Every entry in this file is a machine-learned estimate of what the listed functional would return, not a calculated or measured result. Some random noise has been added.

In this work, the neutral-state binding energy for the nearest-neighbour configuration of an extra S atom between lattice sites and the Pd interstitial in AlN at the estimated HSE06 level is 3.7 eV.
For Bi substituting for Si at the interface of Si(001) with an overlayer of amorphous Al0.6Si0.4O1.7 (remark: an idealized interface; a learned potential made the glass), estimated r2SCAN gives the minimum segregation energy (interface minus semiconductor interior, at the most favourable site) as -0.77 eV.
For the segregation energy for In on a host lattice site at the buried interface of amorphous HfO2-covered Si(001) (remark: an idealized interface; a learned potential made the glass), the estimated r2SCAN value is 0.2 eV.
As for the nearest-neighbour pair of interstitial H and substitutional Ru on the Ga site in GaP (F-43m), the neutral binding energy (referenced to the two isolated neutral defects, positive if pairing is favoured) with estimated HSE06 comes out at 1.4 eV.
The predicted separation energy per unit area (after relaxation, impurity kept on the side that minimizes the energy) for K(110) in contact with TiAl-ended antiperovskite-type Ti3AlC(001) across an interface containing a sheet density of 1.2e15 F atoms per cm² (remark: not checked against measurements), using estimated r2SCAN, is 0.1 J/m2.
For an interface between TiN and Si(001) containing an interstitial Li atom (remark: an idealized interface), estimated r2SCAN gives the interfacial segregation energy (energy at the preferred interface site, taking the semiconductor interior as zero) as -0.8 eV.
The estimated r2SCAN number for the dopant segregation energy of interstitial Zr at the junction of CaGe and Si(001) (remark: an idealized interface) is about -1.18 eV.
For substitutional Ba on the Ge site immediately neighbouring the P_Ge substitutional defect in quartz-type GeO2, the estimated HSE06 binding energy (drop in energy from two distant neutral defects to one neutral pair) is 4.9 eV.
